Exercise 4. Use the fact that the ML-estimated room-temperature thermal conductivity of Zn0.9Be0.1Te (F-43m) is 0.053 W/(cm K).